Within ML-r²SCAN+rVV10, Sr3Ge2BiP2 in C2 is found to have a v_m of 2.33 km/s. Within ML-r2SCAN, Zn2Hf4RhLa in No. 123 is found to have a v_m of 2.20 km/s. Within ML-r2SCAN, AuMgSb2 in No. 63 is found to have a v_m of 1.42 km/s. Within ML-r2SCAN, Ti3BiC2S2 in No. 156 is found to have a v_m of 3.67 km/s. Sc4AsP2 in No. 63 was studied in ML-r2SCAN, where its v_m equals 4.18 km/s. Within ML-r2SCAN, Cu2PdTi in No. 123 is found to have a v_m of 2.73 km/s. Within ML-r²SCAN+rVV10, S3VMoTe10 in No. 160 is found to have a v_m of 1.73 km/s. Within ML-r2SCAN, AgFe4(TeO4)6 in P-1 is found to have a v_m of 3.59 km/s. Within ML-r²SCAN+rVV10, SnNd4Sb2Se in No. 10 is found to have a v_m of 2.59 km/s. Pb3Sc3Li10S16 in No. 123 was studied in ML-r2SCAN, where its v_m equals 3.18 km/s. AlIr3Ba2Si4 in No. 115 was studied in ML-r2SCAN, where its v_m equals 2.39 km/s. RuMo6Cu5Zn3Ta in No. 17 was studied in ML-r2SCAN, where its v_m equals 3.32 km/s.